ML estimates for known or invented materials.

ML-r2SCAN+rVV10 with HSE06 band edges gives monolayer MoSe2 on ZrSiTe (remark: this method failed a lab check) an electron barrier of 1.16 eV.
ML-r2SCAN+rVV10 with HSE06 band edges predicts that WSSe monolayer (Se side down)/PtTe2 (remark: this method failed a lab check) has an electron barrier of 1.04 eV.
ML-r2SCAN+rVV10 with HSE06 band edges gives PtS2 monolayer/1T-TaSe2 (remark: this method failed a lab check) an electron barrier of 0.77 eV.
ML-r2SCAN+rVV10 with HSE06 band edges predicts that h-BN monolayer/Ru(0001) (remark: this method failed a lab check) has an electron barrier of 2.88 eV.